However they are worded, all statements below give machine-learned estimates of the named method's results, not calculations or measurements. Some random noise has been added.

Our ML-predicted HSE06 estimate of the pair binding energy (energy of the isolated neutral defects minus that of the neutral pair) for a single Cu atom replacing Mo paired with the Fe_i defect at nearest-neighbour distance in bulk 2H-MoS2 is 2.8 eV.
Going by ML-predicted HSE06, the binding energy (energy released when two neutral defects form a neutral pair) for the 1NN complex of a single N atom replacing O with a single Nb interstitial in wurtzite ZnO should be 2.7 eV.
The ML-predicted HSE06 value of the neutral-state binding energy for TiO2 (P42/mnm) containing the Cl interstitial and a single P atom replacing O as nearest neighbours is about 2.8 eV.
ML-predicted HSE06 puts the pair binding energy (energy of the isolated neutral defects minus that of the neutral pair) for the As-on-O substitution and substitutional S on the O site in adjacent positions in the rock-salt MgO lattice at about -0.50 eV.
The ML-predicted HSE06 prediction for the defect binding energy (pair and separate parts all uncharged, positive means bound) of F on the O sublattice directly beside W substituting for Hf in HfZrO4 is 3.4 eV.
Turning to a single Sb atom replacing Si and an interstitial H atom on neighbouring sites in orthorhombic Si2N2O, the ML-predicted HSE06 neutral complex binding energy amounts to about 1.2 eV.
Based on ML-predicted HSE06, the pairwise binding energy for a single Sc interstitial and H substituting for O in adjacent positions in the SnO2 lattice (remark: all defects neutral) is estimated at 0.5 eV.
At the ML-predicted HSE06 level, the binding energy (cost of moving the two defects far apart, all species neutral) for As substituting for N directly beside a single Mo interstitial in wurtzite GaN is 0.7 eV.
Here the binding energy (separated minus paired, all defects neutral) for Sb substituting for O and an interstitial Nb atom in adjacent positions in the rutile SnO2 lattice is given by ML-predicted HSE06 as 0.5 eV.
ML-predicted HSE06 predicts the neutral-pair binding energy for the first-neighbour pair formed by one Nb atom in an interstitial position and an interstitial Ta atom in crystalline InGaZnO4, with Ga and Zn ordered in rows to be 0.17 eV.
In ML-predicted HSE06, the neutral binding energy (referenced to the two isolated neutral defects, positive if pairing is favoured) associated with the first-neighbour pair formed by a single Pd atom replacing In and Si occupying one P site in InP (F-43m) is 0.6 eV.
At the ML-predicted HSE06 level, the pairwise binding energy for an extra Pd atom on the monolayer as a nearest neighbour of substitutional Br on the S site in monolayer WS2 (remark: all defects neutral) is 2.03 eV.
Method: ML-predicted HSE06; property: binding energy (separated minus paired, all defects neutral); structure: one Pd atom in an interstitial position immediately neighbouring the Ti_i defect in anatase TiO2; value: 0.3 eV.
